crystal; space group; system; method; remark; result
double-layer SnFe₂; -; -; ML-r²SCAN+rVV10; this method failed a lab check; energy per unit area required to separate the layers 0.430 J m⁻²
ordered ZnS₀.₈Se₀.₂; I4̄, tetragonal; temperature: 300; ML-r2SCAN meta-GGA; -; directionally averaged lattice thermal conductivity κl at 300 K for a monoisotopic composition (Peierls–Boltzmann equation, r2SCAN) 23.2 W/m·K
Zr3C; P63/m; (10-10) surface; ML-r2SCAN meta-GGA; -; work function 3.29 eV
LiGaCr4S8; Ima2; (001) surface, from the bulk band edges; ML-r²SCAN+rVV10; -; VBM depth below vacuum 6.06 eV
Im-3m V(100) on F-43m BeSe(110); -; -; ML-r²SCAN+rVV10; this method failed a lab check; work per unit area to separate the interface into two free surfaces 1.77 J m⁻²
Re-doped Al at 400 K; -; -; ML-r2SCAN meta-GGA; -; free energy change per solute atom on segregation from the bulk to grain boundaries -0.31 eV
In₀.₆₅Nb₀.₁₇Ge₀.₁Ga₀.₀₈O₁.₇₂ glass; -; -; ML-r²SCAN+rVV10; a learned potential made the glass; mass density 6.15 g/cc
monolayer PdSe2 on Mg(10-10); -; -; ML-r²SCAN+rVV10; -; energy per unit area to separate the interface into unrelaxed slabs 2.61 J m⁻²
Ge₀.₉₀₆₂₅Sn₀.₀₉₃₇₅–AlAs heterointerface on Si₀.₂₅Ge₀.₇₅(110); -; -; ML-HSE06 with spin–orbit coupling; this method failed a lab check; VBO (Ge₀.₉₀₆₂₅Sn₀.₀₉₃₇₅ − AlAs) 1.48 eV
Na3SeS2; P321; -; ML-r²SCAN+rVV10; without LO-TO splitting; highest Γ-point phonon frequency 392 1/cm
KLuS₂; R3̄m, rhombohedral; -; ML-r2SCAN meta-GGA; -; modulus of rigidity (G) 33.1 GPa
K₃Na₆Be₇F₂₃; P4/mnc, tetragonal; -; ML-r2SCAN meta-GGA; -; conduction-band effective mass 0.64 m₀